Surrogate-model predictions

θ-Al₂O₃ (C2/m), Be-Y pair (Beᵢ–Y_Al) by surrogate HSE (remark: shallow levels aren't counted) → (0/+2) thermodynamic transition level above the valence band edge 4.84 eV